# ML estimates for possibly hypothetical materials (not first-principles results)

HfVCAs [P-3m1] was studied in ML-PBEsol, where its bulk modulus B equals 200 GPa.

Sn4Ag2Ir [C2/m] was studied in ML-r2SCAN, where its elastic shear modulus equals 31.5 GPa.

The (001) surface of TaSeO5 [P1] was studied in ML-r2SCAN, where its E_surf equals 0.45 J/m^2.

Ni3Cu4YSr2 [P-4m2] was studied in ML-r2SCAN, where its ΔEf equals -0.02 eV/atom.

Within an ML model of a dielectric-dependent hybrid + spin-orbit coupling, the Ba0.5Pb0.5ZrO3/BiAl0.5Lu0.5O3 heterojunction on NdScO3(001) (remark: this method failed a lab check) is found to have a valence band offset (Ba0.5Pb0.5ZrO3 relative to BiAl0.5Lu0.5O3) of 0.09 eV.

GeNb2O7 [P1] was studied in ML-r²SCAN+rVV10, where its electron band mass equals 1.10 mₑ.

non-crystalline Zr-La-Ti-O (cation ratio Zr:La:Ti = 80:16:4) was studied in ML-r²SCAN+rVV10 (remark: a learned potential made the glass), where its E-modulus equals 126 GPa.

Within ML-r2SCAN, amorphous Sb85Al15 oxide (remark: a learned potential made the glass) is found to have a predicted band gap including tail states of 2.44 eV.

Within ML-r²SCAN with HSE06 band edges, an interstitial H atom (H(i)) in Ni3MgO4 [Cm] (at the defect's most favorable μ limit) (remark: further charges may be stable) is found to have a formation energy with the Fermi level at midgap of 1.50 eV.

non-crystalline tantalum aluminum lanthanum oxide (Ta0.51Al0.29La0.2O2.01) was studied in ML-r²SCAN+rVV10 (remark: a learned potential made the glass), where its energy of formation from the elements equals -3.25 eV/atom.

Ag5Pd6Mg [Cmmm] was studied in ML-r2SCAN, where its predicted electronic band gap equals 0.00 eV.

Within ML-HSE06 + spin-orbit coupling, In0.125Al0.875As0.8125P0.1875/In0.4375Ga0.5625P on GaAs(001) (remark: this method failed a lab check) is found to have a valence band offset (In0.125Al0.875As0.8125P0.1875 relative to In0.4375Ga0.5625P) of -0.05 eV.